Approximate values from a learned model for possibly hypothetical materials:

[ML-r²SCAN] SrPdAg3 (P21/m, no. 11): room-temperature resistivity = 10.4 μΩ cm
[ML-r²SCAN] Ti5Al8B26 (R-3m, no. 166): room-temperature resistivity = 15.9 μΩ cm
[ML-GGA-PBEsol] PuCuPO (P31m): room-temperature resistivity = 109 μΩ cm
[ML-r²SCAN] SrV7O9 (P4/mmm, no. 123): room-temperature resistivity = 58 μΩ cm
[ML-PBEsol + SOC] PdPt4Cu (P4/mmm): room-temperature resistivity = 11.3 μΩ cm
[ML-r²SCAN] TaNiAl (Cmcm, no. 63): room-temperature resistivity = 37.0 μΩ cm
[ML-PBEsol + SOC] Re6OsPt (P-6m2, no. 187): room-temperature resistivity = 21.0 μΩ cm
[ML-r²SCAN] LiRh3 (Imm2, no. 44): room-temperature resistivity = 10.7 μΩ cm
[ML-r²SCAN] CaYIn2Cu2Ir2 (Pmm2): room-temperature resistivity = 26.8 μΩ cm
[ML-r²SCAN] Sr5Ga9 (R-3m, no. 166): room-temperature resistivity = 55 μΩ cm
[ML-PBEsol + SOC] Zn5AgSi (P4/mmm, no. 123): room-temperature resistivity = 10.6 μΩ cm
[ML-GGA-PBEsol] KLa2NpTe4 (Fm-3m, no. 225): room-temperature resistivity = 42.0 μΩ cm
[ML-GGA-PBEsol] CsEr2Ag8PCl3 (C2/m): room-temperature resistivity = 30.9 μΩ cm
[ML-r²SCAN] Ta3NbC4 (Cmmm): room-temperature resistivity = 21.2 μΩ cm
[ML-GGA-PBEsol] Ta2AlC (P63/mmc, no. 194): room-temperature resistivity = 13.7 μΩ cm
[ML-r²SCAN] CeHf3N4 (R-3m, no. 166): room-temperature resistivity = 22.9 μΩ cm
[ML-r²SCAN] Nb6AsPN8 (Pm-3m, no. 221): room-temperature resistivity = 65 μΩ cm
[ML-r²SCAN] CaSnSe2 (P4/mmm, no. 123): room-temperature resistivity = 47 μΩ cm
[ML-r²SCAN] Y2Al3BAu4 (P6/mmm, no. 191): room-temperature resistivity = 23.6 μΩ cm
[ML-r²SCAN] NbVPd2 (P4/mmm, no. 123): room-temperature resistivity = 20.5 μΩ cm
[ML-GGA-PBEsol] MnNi5 (Cmmm, no. 65): room-temperature resistivity = 3.56 μΩ cm
[ML-GGA-PBEsol] MnIr4 (I4/m, no. 87): room-temperature resistivity = 26.0 μΩ cm
[ML-r²SCAN] CaLa7Al8 (P4bm, no. 100): room-temperature resistivity = 67 μΩ cm
[ML-r²SCAN] DyGaSn (P63/mmc, no. 194): room-temperature resistivity = 32.6 μΩ cm
[ML-r²SCAN] Sc3Ti3N5 (C2/m, no. 12): room-temperature resistivity = 33.8 μΩ cm
[ML-r²SCAN] Y4SnGa3 (Pm-3m, no. 221): room-temperature resistivity = 39.3 μΩ cm
[ML-r²SCAN] Pr2Rh3Ge (R-3m, no. 166): room-temperature resistivity = 31.7 μΩ cm
[ML-r²SCAN] Li2YbPuF8 (I-4): room-temperature resistivity = 79 μΩ cm
[ML-r²SCAN] Hf2TiAl3CO3 (Cc): room-temperature resistivity = 36.1 μΩ cm
[ML-r²SCAN] Er2CuAg (P4/mmm, no. 123): room-temperature resistivity = 19.7 μΩ cm
[ML-r²SCAN] Rh3MgS (Cmcm): room-temperature resistivity = 37.5 μΩ cm
[ML-r²SCAN] Be2Ga2N (R-3m, no. 166): room-temperature resistivity = 14.4 μΩ cm